La2Fe4W3O18 in P4_2/mnm, (100) slab, from the bulk band edges by ML-r2SCAN+U => ionization potential 7.32 eV
nickel monoboride in I4_1/amd, (110) slab by an ML model of the study of adsorption in HSE06+D4 (starting from r2SCAN's structures) => energy of adsorption of CO from the D4-corrected HSE06 hybrid functional -1.35 eV
LaIr2Ta2 in P4/nmm, neutral vacant iridium site, Ir-rich by ML-DFT (r2SCAN) => E_form 3.48 eV
gold(001)/Si-terminated pentatungsten trisilicide (110) (W5Si3 type) by ML-r2SCAN+rVV10 (remark: this method failed a lab check) => work of separation (WoS) 2.50 J m⁻²